Surrogate-model predictions

## zinc-blende GaAs, zirconium–rhenium complex (ZrGa–ReGa)
surrogate HSE06 hybrid DFT results
pair binding energy (isolated defects minus complex) for neutral defects: 0.52 eV

## α-Al2O3, titanium–tantalum complex (TiAl–TaAl)
estimated HSE06 hybrid DFT results
pair binding energy (isolated defects minus complex) for (Ta_Al–Ti_Al) (q = 0) formed from Ta_Al (q = 0) + Ti_Al (q = 0): 1.16 eV

## GaN (P63mc), Sc_i diffusion, wurtzite, q = +1
ML-predicted r2SCAN meta-GGA results
migration barrier: 1.86 eV

## cubic ZnSe, tantalum–carbon complex (TaZn–CSe)
ML-predicted HSE06 hybrid DFT results
remark: shallow levels aren't counted
trap level Et − Ev (+/0): 0.2 eV